- tetragonal Co2Ga (space group No. 136): ML-DFT (r2SCAN) shear modulus 67 GPa
- tetragonal VReAl(102) slab (space group No. 107): ML-RPBE ΔE_CO* (RPBE) -2.11 eV